ML-DFT-r2SCAN gives monoclinic Mo4BiCs5O16 in C2/c a CBM effective mass of 6.3 m0.